Within ML-HSE06, Na6Zn2O2(O2)3 (C2) is found to have an estimated band gap of 2.81 eV.